Neural-network predictions for known or invented materials (not first-principles results)

With ML-r2SCAN+U, we obtain for cubic CsAgNiF6 [F-43m, No. 216] an estimated VBM–CBM gap of 0.58 eV. Calculations on an orthorhombic Cu2HgNiS4(2 3 0) slab [Pmn2_1, No. 31] (from the bulk band edges) with ML-r2SCAN yield a VBM depth below vacuum of 5.62 eV. With ML-r2SCAN+rVV10 with HSE06 band edges, we obtain for monolayer BiOCl supported on Zn (10-10) (remark: this method failed a lab check) an n-type barrier height of -0.22 eV. With ML-r2SCAN, we obtain for hexagonal Nb16Ag3Pt [P-62m, No. 189] an enthalpy of formation of 0.01 eV atom⁻¹. With ML-HSE06, we obtain for Ag2PbZn13Se16 [I-42m] an estimated VBM–CBM gap of 0.88 eV. Calculations on a Ru/ZnSe (110) stack with ML-r2SCAN yield an areal energy density of the interface of 1.88 J/m2. With ML-r2SCAN, we obtain for rhombohedral HgTl7S8Te24 [R3, No. 146] an enthalpy of formation of -0.11 eV atom⁻¹. With ML-r2SCAN, we obtain for an Er3Si5/ZnTe (110) stack an areal energy density of the interface of -0.03 J/m2. With ML-r2SCAN, we obtain for a tetragonal Ta5Al(1 0 3) slab [P4/mmm, No. 123] an electron work function of 4.60 eV. With ML-r2SCAN+rVV10, we obtain for two-layer Nb2PdTe6 (remark: this method failed a lab check) an ideal work of separation of 0.360 J/m2. With ML-r2SCAN, we obtain for Fe–K–Al–B metallic glass (79 at.% Fe, 8 at.% K, 6 at.% Al and 7 at.% B) (remark: a learned potential made the glass; the modulus is about 15% above a fully relaxed glass's) an E of 92 GPa. Calculations on a Pb (111)/orthorhombic perovskite-structured CaTiO3 (001) stack with ML-r2SCAN+rVV10 with HSE06 band edges yield an n-type barrier height of 0.29 eV. Calculations on the InxGa1−xAs (x = 0.0625)/InxGa1−xP (x = 0.5625) interface, pseudomorphic on GaAs(001) with ML-HSE06 + SOC (remark: this method failed a lab check) yield a valence-band offset (In0.0625Ga0.9375As minus In0.5625Ga0.4375P) of 0.47 eV. Calculations on a trigonal Ta4CoC2(0001) slab [P-3m1, No. 164] with ML-r2SCAN yield an electron work function of 4.72 eV. Calculations on the a-Al2O3/largely disordered MoSr interface, with 7 interfacial O atoms per nm² with ML-r2SCAN (remark: a learned potential made the glass) yield a work of separation with slabs frozen at the interface geometry of 2.37 J/m2. With ML-r2SCAN, we obtain for the V_Nb[0] defect in rhombohedral Li4Ta3NbO12 [R3, No. 146] (Nb-rich chemical potentials) a defect formation energy of 14.95 eV. With ML-r2SCAN, we obtain for an orthorhombic CsPbPO4(1 0 1) slab [Pnma, No. 62] a VBM depth below vacuum of 5.11 eV. Calculations on monolayer SnO supported on MoSi2 (110) with ML-r2SCAN+rVV10 with HSE06 band edges (remark: this method failed a lab check) yield an n-type barrier height of 1.62 eV. Calculations on AgGaO(SO4) [P-31m] with ML-r2SCAN yield an estimated VBM–CBM gap of 2.56 eV. Calculations on monoclinic Ba8Mn4O13 [C2, No. 5] with ML-r2SCAN+U yield an average electron effective mass of 6.3 m_0. With ML-r2SCAN, we obtain for Y5GaCu3Hg2 [C2/c] a bulk modulus B0 of 74 GPa. Calculations on monoclinic C13H9BrF3N [P2_1/m, No. 11] with ML-r2SCAN+rVV10 yield a hole mass of 6.5 m_0. With ML-r2SCAN, we obtain for the a-Al2O3/Si3Pt interface (remark: a learned potential made the glass; this method failed a lab check) a gate electrode EWF of 4.08 eV. Calculations on Ta(110) on LaAlO3(10−10) (rhombohedral perovskite structure) with ML-r2SCAN+rVV10 (remark: this method failed a lab check) yield a work of separation W_sep of 1.84 J/m2. Calculations on an orthorhombic Ca3Au4Pt4(1 0 1) slab [Immm, No. 71] with ML-r2SCAN yield a specific surface energy of 1.05 J/m2. With ML-r2SCAN+rVV10 with HSE06 band edges, we obtain for monolayer WSSe (Se side down) supported on Sn (100) (remark: this method failed a lab check) an n-type barrier height of 1.04 eV. With ML-r2SCAN+rVV10, we obtain for P-4m2 AlGaAs2(100) [zincblende (110)] on Pnnm CrB4(101) (remark: this method failed a lab check) a work of separation W_sep of 1.72 J/m2. With ML-r2SCAN+rVV10, we obtain for the V_Zn[0] defect in monoclinic CuZn2AlS4 [Pc, No. 7] (Zn-rich chemical potentials) a defect formation energy of 2.98 eV. Calculations on hexagonal Ra5(AsO4)3F [P6_3/m, No. 176] with ML-r2SCAN yield a static dielectric constant of 10.2. Calculations on trigonal SrY3Rh4 [P3m1, No. 156] with ML-r2SCAN+rVV10 yield a G of 32.6 GPa. With ML-r2SCAN with HSE06's shift, we obtain for a-Sb–Te–Se (4 at.% Sb, 64 at.% Te and 32 at.% Se) (remark: a learned potential made the glass; this method failed a lab check) an estimated optical gap E_opt from Tauc extrapolation of 0.58 eV. Calculations on orthorhombic CaMg2S3 [Immm, No. 71] with ML-HSE06 yield a high-frequency relative permittivity of 4.80.